Learned estimates of DFT results (not calculations):

Calculations on Mg1 S2 Zn1 (Cm, #8) with ML-r²SCAN yield an electron polaron mass of 0.271 m_e. With ML-r²SCAN, we obtain for Ba1 Ce1 K1 O6 Ta1 (P-1, #2) an electron polaron mass of 14.0 m_e.